Task: estimate the ML-r2SCAN result for Ca$_2$Tm$_2$Po$_2$B$_4$O$_{15}$ (space group #64).
Answer: electron band mass 2.02 m_e

Task: estimate the ML-r²SCAN+rVV10 result for Cs$_2$GaBSe$_4$ (space group #2).
Answer: electron band mass 1.20 m_e

Task: estimate the ML-r2SCAN result for BaHScSeS$_2$ (space group #63).
Answer: electron band mass 0.79 m_e

Task: estimate the ML-r²SCAN+rVV10 result for Na$_2$Te$_2$H$_{16}$C$_{20}$Cl$_4$O (space group #2).
Answer: electron band mass 2.26 m_e

Q: What does ML-r2SCAN give for KBiNb$_4$O$_4$F$_{16}$ (space group #34)?
A: The electron band mass is 14.2 m_e.

Q: What does ML-r²SCAN+U give for SrCo$_3$(CO$_3$)$_4$ (space group #146)?
A: The electron band mass is 24.9 m_e.

Q: What does ML-r²SCAN+rVV10 give for O9H27Si3Pb (space group R32)?
A: The electron band mass is 1.54 m_e.

Q: What does ML-r²SCAN+rVV10 give for KLiCu$_2$F$_4$ (space group #23)?
A: The electron band mass is 0.92 m_e.

Task: estimate the ML-r²SCAN+rVV10 result for triclinic Si12H12AgN3O3S (space group #2).
Answer: electron band mass 2.53 m_e

Task: estimate the ML-r²SCAN+rVV10 result for Ra$_2$MnTeSe$_2$ (space group #62).
Answer: electron band mass 0.66 m_e

Q: What does ML-r2SCAN give for PbCl2-type europium(II) fluoride?
A: The electron band mass is 0.52 m_e.

Task: estimate the ML-r²SCAN+rVV10 result for CsLaTeS (space group #160).
Answer: electron band mass 0.60 m_e

Q: What does ML-r2SCAN give for La$_2$Bi$_2$Si$_3$O$_{12}$ (space group #139)?
A: The electron band mass is 0.83 m_e.

Task: estimate the ML-r2SCAN result for Na2FeO2F (space group P-3m1).
Answer: electron band mass 8.3 m_e

Task: estimate the ML-r2SCAN result for barium plutonate (space group #11).
Answer: electron band mass 7.2 m_e

Q: What does ML-r²SCAN+rVV10 give for C$_{10}$H$_{11}$ClO$_2$ (space group #2)?
A: The electron band mass is 6.5 m_e.